## TaAgO3 (space group No. 167), O vacancy hopping, ion charge: -2, path: the easiest
ML-r2SCAN on a learned potential's paths results
migration barrier: 0.81 eV

## CaS (space group No. 225), S vacancy hopping, ion charge: -2, path: the easiest
ML-HSE06 on a learned potential's paths results
migration barrier: 2.05 eV

## Zr2Ge (space group No. 194), Zr_i diffusion, path: the easiest
ML-r2SCAN on a learned potential's paths results
migration barrier: 0.68 eV

## ScN (space group No. 216), Sc vacancy hopping, ion charge: 3, path: the easiest
ML-r2SCAN on a learned potential's paths results
migration barrier: 1.85 eV

## Co2SiO4 (space group No. 74), O vacancy hopping, ion charge: -2, path: the easiest
ML-r2SCAN+U on a learned potential's paths results
migration barrier: 0.90 eV

## zeta-V4C3, vanadium vacancy hopping, ion charge: 3, path: the easiest
ML-r2SCAN on a learned potential's paths results
migration barrier: 3.20 eV

## CoB (space group No. 63), B vacancy hopping, path: the easiest
ML-r2SCAN on a learned potential's paths results
migration barrier: 0.90 eV

## YNbO4 (space group C2/m), O migration by the vacancy mechanism, charge: -2, path: the easiest
ML-HSE06 on a learned potential's paths results
migration barrier: 0.55 eV